Estimated by a model fitted to DFT

ML-estimated r2SCAN+rVV10 run on CoPt(001)/Y2C(0001) finished: work of separation = 4 J/m²
ML-estimated r2SCAN+rVV10 run on PtSi(100)/Ar(100) (remark: this method failed a lab check: work of separation) finished: work of separation = 0.2 J/m²
ML-estimated r2SCAN+rVV10 run on F-43m ZrCoBi(100) on I41/amd ThCl4(001) finished: work of separation = 0.8 J/m²
ML-estimated r2SCAN+rVV10 run on R-3 Y6WO12(10-11) on P4mm BaTiO3(100) finished: work of separation = 2.1 J/m²